## BaMgAsF (P4/nmm)
ML-HSE results
electronic dielectric constant: 5.44

## a-(Ta2O5)0.384(HfO2)0.551(Al2O3)0.065
ML-r2SCAN+rVV10 results
remark: a learned potential made the glass
E_form: -3.28 eV/atom

## NiTa2O6 (P42/nmc)
ML-r2SCANh results
remark: without LO-TO splitting
top zone-centre optical mode: 917 1/cm

## LiTlCl2 (Cmcm)
ML-HSE results
estimated bandgap: 4.07 eV